Learned estimates of DFT results for known or invented materials.

1. Mn1 S4 Zn3 (space group I-42m): ML-HSE06 estimated E_g 3.40 eV
2. Cs4 I5 In1 (space group I4): ML-HSE06 estimated E_g 3.61 eV
3. Ca1 Cr4 La2 O16 (space group C2/c): ML-HSE06 estimated E_g 3.89 eV
4. Ca1 F9 K3 Ni2 (space group P-3m1): ML-HSE06 estimated E_g 6.62 eV
5. Al3 Cs12 Fe1 O12 (space group P3): ML-HSE06 estimated E_g 3.18 eV
6. Ga3 N5 W1 (space group P3m1): ML-HSE06 estimated E_g 1.19 eV
7. Ag2 Li3 O6 Ru1 (space group C2/m): ML-HSE06 estimated E_g 0.13 eV
8. CsBrF4 (space group I4/mcm): ML-HSE06 estimated E_g 5.26 eV